* Sr2Sn(100) on top of hexagonal MoS2(0001): ML-r²SCAN+rVV10 with HSE06 band edges valence band lineup (film measured from the substrate) 1.1 eV